Machine-learning estimates, not calculations

## c-Si, Na in an interstitial position paired with Cu in an interstitial position
ML-estimated HSE06 hybrid DFT results
remark: shallow levels aren't counted
transition level above valence band (+1/0): 0.95 eV

## Al2O3 (R-3c), Mn migration by the interstitial mechanism, corundum, charge +2
ML-r2SCAN meta-GGA results
migration barrier: 3.51 eV

## monoclinic HfO2 (P21/c), O self-interstitial paired with P substituting for O
surrogate HSE06 hybrid DFT results
binding energy (positive if they attract) (between neutral defects): 3.21 eV

## alpha-quartz O2Si (P3221), Zr substituting for Si paired with Ag substituting for Si
ML-HSE06 hybrid DFT results
binding energy (positive if they attract) (Ag_Si(+1) + Zr_Si(0) → Ag_Si–Zr_Si(+1)): 0.69 eV

## 4H-SiC (P63mc), Al on Si's site next to Ti on C's site
ML-estimated HSE06 hybrid DFT results
binding energy (positive if they attract) (Fermi level at the valence band's top): 1.36 eV

## tetragonal O2Zr, Ar interstitial migration, charge state 0
surrogate r2SCAN meta-GGA results
migration barrier: 1.39 eV